Estimates, from a fitted model

# ML-estimated band gap [eV]; ML-estimated volume per atom [Å³ per atom]; ML-estimated heat of formation [eV/atom]
Ta2PdSe1.2S4.8 = 0.78 19.66 -0.9
Sn0.94Mg0.06F2 = 4.29 17.73 -2.4
As2PO5 = 4.66 14.87 -1.8
Y0.25Dy0.75TiO3 (#62) = 1.11 11.72 -3.6
CdNb3La9O22 = 3.76 14.97 -3.5
In1.9Cu0.13Se2.87 = 1.39 27.8 -0.61
Ga0.7Sb1.3Se0.006 = 0.52 28.2 -0.15
Al0.56Ga0.44Sb = 1.26 28.7 -0.25
CrSb0.06Nb0.94O4 = 2.43 11.04 -2.6
K3BiSe0.03Te2.97 = 1.18 39.9 -0.9
Sn0.83Ge0.17Se = 0.88 26.3 -0.41
LiTlTe = 1.12 27.5 -0.64
AuGdZnSe3 = 1.80 23.6 -1.1
K20Te3I14 = 3.81 43.6 -1.6
Er2Ba3As4S16 = 2.47 25.4 -1.2
Ir3YbRbO8 (#2) = 0.26 12.79 -1.5